{"formula": "amorphous Al76Si13Y11 oxide", "xc": "ML-r²SCAN+rVV10", "remark": "a learned potential made the glass", "Young's modulus E [GPa]": 135}
{"formula": "glassy (GeO2)0.398(SrO)0.304(TeO2)0.251(Nb2O5)0.047", "xc": "ML-r²SCAN+rVV10", "remark": "a learned potential made the glass", "Young's modulus E [GPa]": 54}
{"formula": "glassy Zr0.78Bi0.22O0.756N0.756", "xc": "ML-r²SCAN+rVV10", "remark": "a learned potential made the glass", "Young's modulus E [GPa]": 122}
{"formula": "glassy Ba0.29Bi0.28Zn0.22Al0.21O0.256N0.659", "xc": "ML-r²SCAN+rVV10", "remark": "a learned potential made the glass", "Young's modulus E [GPa]": 48.1}
{"formula": "glassy (TiO2)0.644(Al2O3)0.13(GeO2)0.226", "xc": "ML-r²SCAN+rVV10", "remark": "a learned potential made the glass", "Young's modulus E [GPa]": 114}
{"formula": "glassy (ZrO2)0.514(HfO2)0.343(Al2O3)0.143", "xc": "ML-r²SCAN+rVV10", "remark": "a learned potential made the glass", "Young's modulus E [GPa]": 145}
{"formula": "glassy (Al2O3)0.316(TiO2)0.329(ZnO)0.237(GeO2)0.118", "xc": "ML-r²SCAN+rVV10", "remark": "a learned potential made the glass", "Young's modulus E [GPa]": 124}
{"formula": "amorphous As48S47Se5", "xc": "ML-r²SCAN+rVV10", "remark": "a learned potential made the glass", "Young's modulus E [GPa]": 15.5}